Surrogate-model predictions

When a film of B2 NdCd(111) on trigonal MgI2(0001) is calculated with surrogate r2SCAN+rVV10 (remark: this method failed a lab check: work of separation), the W_sep is 0.43 J m-2.